Output of a DFT surrogate for real and hypothetical materials (not simulated directly):

When Pd in Co at 550 K is calculated with ML-DFT-r2SCAN, the free energy of solute segregation to grain boundaries is -0.3 eV.
We ran ML-DFT-r2SCAN on S in Co at 450 K and found that its free energy of solute segregation to grain boundaries is -1.1 eV.
We ran ML-DFT-r2SCAN on Nb in Pd at 600 K and found that its free energy of solute segregation to grain boundaries is -0.1 eV.
We ran ML-DFT-r2SCAN on tungsten containing dissolved tantalum at 750 kelvin and found that its free energy of solute segregation to grain boundaries is -0.2 eV.
We ran ML-DFT-r2SCAN on tungsten containing dissolved lithium at 750 kelvin and found that its free energy of solute segregation to grain boundaries is -0.8 eV.
When nickel containing dissolved magnesium at 650 kelvin is calculated with ML-DFT-r2SCAN, the free energy of solute segregation to grain boundaries is -0.6 eV.
We ran ML-DFT-r2SCAN on titanium containing dissolved nitrogen at 700 kelvin and found that its free energy of solute segregation to grain boundaries is -0.1 eV.
We ran ML-DFT-r2SCAN on nickel containing dissolved zirconium at 550 kelvin and found that its free energy of solute segregation to grain boundaries is -1.1 eV.
When La in Ir at 450 K is calculated with ML-DFT-r2SCAN, the free energy of solute segregation to grain boundaries is -2.2 eV.
When Ba in W at 700 K is calculated with ML-DFT-r2SCAN, the free energy of solute segregation to grain boundaries is -3.1 eV.
When Cd in Al at 800 K is calculated with ML-DFT-r2SCAN, the free energy of solute segregation to grain boundaries is -0.4 eV.
We ran ML-DFT-r2SCAN on V in Pt at 800 K and found that its free energy of solute segregation to grain boundaries is 0.0 eV.
When copper containing dissolved barium at 850 kelvin is calculated with ML-DFT-r2SCAN, the free energy of solute segregation to grain boundaries is -2.3 eV.
We ran ML-DFT-r2SCAN on Y in Ni at 700 K and found that its free energy of solute segregation to grain boundaries is -1.7 eV.
We ran ML-DFT-r2SCAN on silver containing dissolved fluorine at 600 kelvin and found that its free energy of solute segregation to grain boundaries is -0.6 eV.
When molybdenum containing dissolved iridium at 750 kelvin is calculated with ML-DFT-r2SCAN, the free energy of solute segregation to grain boundaries is -1.3 eV.
When rhodium containing dissolved molybdenum at 600 kelvin is calculated with ML-DFT-r2SCAN, the free energy of solute segregation to grain boundaries is -0.2 eV.
We ran ML-DFT-r2SCAN on silver containing dissolved lithium at 450 kelvin and found that its free energy of solute segregation to grain boundaries is -0.1 eV.
We ran ML-DFT-r2SCAN on S in hcp Co at 650 K and found that its free energy of solute segregation to grain boundaries is -0.9 eV.
We ran ML-DFT-r2SCAN on aluminum containing dissolved niobium at 450 kelvin and found that its free energy of solute segregation to grain boundaries is -0.4 eV.
We ran ML-DFT-r2SCAN on Sb in Cu at 750 K and found that its free energy of solute segregation to grain boundaries is -0.7 eV.
When lanthanum in hexagonal close-packed cobalt at 750 K is calculated with ML-DFT-r2SCAN, the free energy of solute segregation to grain boundaries is -1.8 eV.
We ran ML-DFT-r2SCAN on La in Mo at 450 K and found that its free energy of solute segregation to grain boundaries is -2.2 eV.